Values estimated by a neural network for possibly hypothetical materials (not calculations)

With ML-r²SCAN+rVV10 with HSE06 band edges, we obtain for the KHgF$_3$(100)/P(010) interface a valence band offset (KHgF$_3$ relative to P) of -1.44 eV.

With ML-r²SCAN+rVV10, we obtain for the Y(0001)–monolayer SnSe$_2$ interface a W$_{ad}$ (unrelaxed) of 7.39 J/m².

With ML-r²SCAN+rVV10 with HSE06 band edges, we obtain for PtSn(10-10) (P6_3/mmc) on Tl2PtCl6(100) (Fm-3m) (remark: this method failed a lab check) an n-type Schottky barrier of 0.39 eV.

Calculations on a film of Ag$_3$Sb on Si(001), with segregated Sc with ML-r²SCAN with HSE06 band edges (remark: this method failed a lab check) yield an n-type Schottky barrier of 0.34 eV.

With ML-r²SCAN+rVV10 with HSE06 band edges, we obtain for Cmcm ZrGe2(010) on P21/c HfO2(10-1) (remark: this method failed a lab check) an n-type Schottky barrier of 1.43 eV.

Calculations on the cubic Pu$_4$Bi$_3$ (111) surface in I$\bar{4}$3d with an ML model of the study of adsorption in HSE06+D4 (starting from r²SCAN's structures) yield a hydrogen adsorption energy E$_{ads}$ at the HSE06-D4 level of -0.78 eV.

With ML-r²SCAN+U+rVV10, we obtain for tetragonal TiMg$_2$O$_6$ in P4$_2$/mnm a B$_0$ of 166 GPa.

Calculations on amorphous 65.2Ga$_2$O$_3$–26.1TiO$_2$–8.7Ta$_2$O$_5$ (mol%) with ML-r²SCAN (remark: a learned potential made the glass) yield a per-atom formation energy of -2.47 eV per atom.